Estimates for ideal, clean interfaces

surrogate r2SCAN+rVV10 run on cubic Fe3Si(100)/cubic Au(110) junction finished: work of separation = 3.83 J/m²
surrogate r2SCAN+rVV10 run on rhombohedral Zr3O(10-11)/cubic RuS2(100) junction (remark: this method failed a lab check: work of separation) finished: work of separation = 3.96 J/m²
surrogate r2SCAN+rVV10 run on tetragonal Ga2AsP(100) [zincblende (110)]/SiO2(100) (P41212) junction finished: work of separation = 1.63 J/m²
surrogate r2SCAN+rVV10 run on Fm-3m ScSb(100) on I41/amd ZrSiO4(110) (remark: this method failed a lab check: work of separation) finished: work of separation = 0.61 J/m²
surrogate r2SCAN+rVV10 run on orthorhombic BeAl2O4(010)/cubic GaN(100) junction finished: work of separation = 1.78 J/m²
surrogate r2SCAN+rVV10 run on R-3m NaInSe2(10-14) on Fm-3m Na2S(111) finished: work of separation = 0.39 J/m²
surrogate r2SCAN+rVV10 run on cubic TbMg(100)/trigonal BaZnO2(01-12) junction (remark: this method failed a lab check: work of separation) finished: work of separation = 2.24 J/m²
surrogate r2SCAN+rVV10 run on Fd-3m Si(100) on P212121 As2O5(100) finished: work of separation = 2.9 J/m²
surrogate r2SCAN+rVV10 run on trigonal Ac2O3(0001)/cubic Rb2PbCl6(111) junction finished: work of separation = 2.34 J/m²
surrogate r2SCAN+rVV10 run on Hf(0001) on a Sr-terminated SrSnO3(010) substrate (remark: this method failed a lab check: a work of adhesion's change between two substrates) finished: work of separation = 1.65 J/m²
surrogate r2SCAN+rVV10 run on P42/mnm RuO2(110) on R-3m RbTbS2(10-14) (remark: this method failed a lab check: work of separation) finished: work of separation = 1.06 J/m²
surrogate r2SCAN+rVV10 run on Fm-3m ZrN(100) on Pm-3m CsCl(100) (remark: this method failed a lab check: work of separation) finished: work of separation = 0.5 J/m²
surrogate r2SCAN+rVV10 run on cubic RuAl(110)/cubic ZnSe2(110) junction (remark: this method failed a lab check: work of separation) finished: work of separation = 2.45 J/m²
surrogate r2SCAN+rVV10 run on Pm-3m MgAg(100) on P4/mcc NbTe4(110) finished: work of separation = 1.35 J/m²
surrogate r2SCAN+rVV10 run on hexagonal Ru(0001)/hexagonal LiPd(0001) junction finished: work of separation = 3.81 J/m²
surrogate r2SCAN+rVV10 run on cubic YB12(111)/cubic Cu3Au(111) junction finished: work of separation = 3.76 J/m²
surrogate r2SCAN+rVV10 run on Al(001) on TiO2(110) (brookite structure) (remark: this method failed a lab check: a work of adhesion's change between two substrates) finished: work of separation = 1.14 J/m²
surrogate r2SCAN+rVV10 run on Y(0001) on an Y-terminated YB2(11−21) substrate (remark: this method has passed no lab check, and failed one on pairs that react) finished: work of separation = 1.9 J/m²
surrogate r2SCAN+rVV10 run on tetragonal MoO2(100)/tetragonal Mn2Au(110) junction finished: work of separation = 2 J/m²
surrogate r2SCAN+rVV10 run on orthorhombic CuSe2(101)/orthorhombic YCuS2(100) junction (remark: this method failed a lab check: work of separation) finished: work of separation = 0.39 J/m²
surrogate r2SCAN+rVV10 run on Ibam SiS2(010) on P4/nmm CaHI(001) finished: work of separation = 0.24 J/m²
surrogate r2SCAN+rVV10 run on orthorhombic Co2Si(101)/cubic Li2AgSb(110) junction (remark: this method failed a lab check: work of separation) finished: work of separation = 2.09 J/m²
surrogate r2SCAN+rVV10 run on hexagonal MgB2(10-11)/trigonal Sb2Te(0001) junction finished: work of separation = 0.86 J/m²
surrogate r2SCAN+rVV10 run on Fm-3m K2SnCl6(110) on Pnma Sr3SiO(100) finished: work of separation = 1.36 J/m²
surrogate r2SCAN+rVV10 run on RuAl(110) on NaTaO3(010) (orthorhombic perovskite structure) (remark: this method failed a lab check: a work of adhesion's change between two substrates) finished: work of separation = 0.79 J/m²
surrogate r2SCAN+rVV10 run on tetragonal TiAl(110)/cubic Ir(111) junction finished: work of separation = 5.3 J/m²
surrogate r2SCAN+rVV10 run on Fm-3m TaC(100) on I4/mmm Ba2PbO4(001) (remark: this method failed a lab check: work of separation) finished: work of separation = 2.33 J/m²
surrogate r2SCAN+rVV10 run on orthorhombic V2C(110)/tetragonal NbGa3(101) junction finished: work of separation = 4.52 J/m²
surrogate r2SCAN+rVV10 run on tetragonal Cu2WS4(001)/orthorhombic YScO3(100) junction finished: work of separation = 0.35 J/m²
surrogate r2SCAN+rVV10 run on Fd-3m MgCu2(110) on Im-3m Li(110) finished: work of separation = 2.07 J/m²
surrogate r2SCAN+rVV10 run on Pnma Sr3GeO(010) on I222 Ag2BaSnS4(001) finished: work of separation = 1.07 J/m²
surrogate r2SCAN+rVV10 run on cubic YZn(110)/tetragonal Hf2Si(211) junction finished: work of separation = 2.82 J/m²